Estimated by a model fitted to DFT

At the ML-predicted r²SCAN level, Zr migration by the interstitial mechanism in LaAlO3 (R-3c) (rhombohedral, charge +4) shows a migration barrier of 2.95 eV.